Crystal  Space group  Functional  Re ε_r at 633 nm wavelength
Hf3Mg4  P63/m  ML-DFT-r2SCAN  -3.4